Estimates, from a fitted model

Columns: ML-estimated thermionic work function [electron-volts]; ML-estimated thermal conductivity [W m⁻¹ K⁻¹]; ML-estimated bulk modulus [gigapascals]
LiTbSi: 2.73 3.03 64
titanium germanide (Ti3Ge): 3.94 12.5 119
iron titanium oxide (Fe2Ti2O7): 5.05 5.8 197
yttrium tungsten oxide (YW16O44): 5.55 5.5 124
silver germanide (Ag0.73Ge0.27): 4.45 40.3 96
GeAs2S6: 5.31 2.72 14.4
strontium lanthanum boride (Sr0.47La0.53B6): 2.63 42.0 171
vanadium oxide (V3O4): 4.14 6.7 187
CH6NSn0.97Ge0.03I3: 4.73 1.06 11.5
MnSi2: 4.57 10.3 152
PbH5CO3N2: 4.77 0.91 20.7
barium antimonide (BaSb): 3.13 1.44 31.4
intermetallic Ti0.92Co0.08: 3.95 9.1 107
B2Pd: 4.89 44.8 225
GaZr2H6TeCl3: 4.88 1.65 17.9
HfBMo: 4.09 37.9 212
TbAsSe: 4.58 2.02 86
intermetallic MnBa2: 2.36 1.30 14.3
intermetallic Mg2Mn3Pt: 3.91 14.1 85
Li2.9As0.7Se0.1: 3.32 3.94 30.5
intermetallic WRu3: 4.96 32.9 311
cerium antimonide (CeSb3): 4.09 9.6 59
Ho1.2Fe0.8Zr2O7: 4.51 2.45 176
Gd2Cu7BiAs2S12: 5.09 0.72 64
TlSe(VS3)2: 4.92 1.24 26.3
intermetallic Ga3Mo7: 4.52 21.1 220
SbSe (P6_3/mmc, hexagonal): 5.04 1.07 41.2
CdH8P4Te2C2Cl2: 4.83 1.18 13.6
Li3PrCl6: 4.58 0.98 30.2
Rb6Te3PNCl20: 5.16 0.443 13.5
Pm2S3: 4.60 2.05 84
palladium copper oxide (PdCuO2): 5.74 11.6 156